crystal & space group & case & functional & remark & result \\
\hline
Al$_{7}$Ti$_{7}$Hf$_{3}$K$_{9}$O$_{36}$ & P$\bar{1}$, triclinic & K self-interstitial & ML-HSE06 & further charges may be stable & (0/+) thermodynamic transition level above the valence band edge 4.03 eV \\
Y4Zr4O5N4I6 & I-4m2 & - & ML-r2SCAN & - & directionally averaged lattice thermal conductivity κ$_{l}$ at room temperature for a monoisotopic composition (Peierls–Boltzmann equation, r2SCAN) 4.2 W m-1 K-1 \\
PtCoO$_{2}$(0001) with a CaO(100) overlayer & - & - & ML-r2SCAN+rVV10 & this method failed a lab check & W$_{sep}$ 2.22 J m-2 \\
Mg$_{3}$Cs$_{4}$H$_{10}$ & Cmce, orthorhombic & Y atom occupying a Mg lattice site & ML-r2SCAN with HSE06 band edges & further charges may be stable & (−/0) thermodynamic transition level above the valence band edge 4.16 eV \\
LaIr5 on Ge(110) & - & - & ML-r2SCAN & - & interfacial energy per unit area (γ$_{int}$) -0.80 J m-2 \\
CuZn(110)/SiO$_{2}$(0001) (quartz structure) & - & - & ML-r2SCAN+rVV10 with HSE06 band edges & - & Schottky barrier height for electrons 2.69 eV \\
Hg$_{3}$La$_{6}$Ca$_{2}$ & P$\bar{3}$, trigonal & - & ML-r2SCAN & - & electrical resistivity at 300 K 234 μΩ-cm \\
Fe$_{3}$Ir & P2/m, monoclinic & - & ML-PBEsol with spin–orbit coupling & - & electrical resistivity at 300 K 16.3 μΩ-cm \\
fcc Ti & - & Au at infinite dilution & ML-r2SCAN & - & enthalpy of solution from the pure element -1.21 eV \\
C$_{7}$H$_{7}$N$_{3}$O$_{3}$ & Pmn2$_{1}$, orthorhombic & at 300 kelvin & ML-r2SCAN & - & lattice thermal conductivity κ$_{pure}$ of isotopically pure material 1.80 W m-1 K-1 \\
CaI$_{2}$O$_{6}$ & C2/c, monoclinic & at 300 kelvin & ML-r2SCAN & - & lattice thermal conductivity κ$_{pure}$ of isotopically pure material 1.53 W m-1 K-1 \\
amorphous Sr51In39C10 oxide & - & - & ML-r2SCAN & a learned potential made the glass & ε(0) 13.5 \\
MnPt(110) on top of CaIn$_{2}$P$_{2}$(0001) & - & - & ML-r2SCAN+rVV10 with HSE06 band edges & this method failed a lab check & Schottky barrier height for electrons 1.18 eV \\
Sb & R$\bar{3}$m, rhombohedral & Zr at infinite dilution & ML-r2SCAN+rVV10 & - & enthalpy of solution from the pure element 0.27 eV \\
TcTiO$_{4}$ & C2/m, monoclinic & - & ML-HSE06 & - & estimated band-gap energy 2.07 eV \\
ZnAl$_{2}$S$_{4}$(100) with a W$_{2}$B(001) overlayer & - & - & ML-r2SCAN+rVV10 & this method failed a lab check & W$_{sep}$ 2.48 J m-2 \\
Ni$_{15}$TaSi$_{24}$ & P3m1, trigonal & - & ML-r2SCAN & - & estimated band-gap energy 0.00 eV \\
AuTi$_{3}$N & Cmcm, orthorhombic & (021)-oriented surface & ML-r2SCAN & - & electron work function 3.75 eV \\
Sr3V2O8 & Cmce & - & ML-r2SCAN0 & - & electronic dielectric constant 3.13 \\
AlInN$_{2}$(010) [wurtzite (10-10)] with a ScPO$_{4}$(110) overlayer & - & - & ML-r2SCAN+rVV10 & this method failed a lab check & W$_{sep}$ 0.84 J m-2 \\
BAs(001)/V$_{2}$H interface & - & - & ML-r2SCAN with HSE06 band edges & this method failed a lab check & Schottky barrier height for electrons 1.09 eV \\
Tl$_{2}$Ca$_{5}$Sb$_{6}$ & Pbam, orthorhombic & Te atom occupying a Sb lattice site & ML-r2SCAN+rVV10 with HSE06 band edges & further charges may be stable & (0/+) thermodynamic transition level above the valence band edge 0.32 eV \\
V$_{2}$AlNb$_{2}$ZrHf$_{2}$ & Cmm2, orthorhombic & - & ML-r2SCAN+rVV10, from the Fermi surface & - & directionally averaged Drude plasma energy 2.47 eV \\
6H-SiC(000$\bar{1}$)/YIr interface & - & - & ML-r2SCAN & - & interfacial energy per unit area (γ$_{int}$) 1.26 J m-2 \\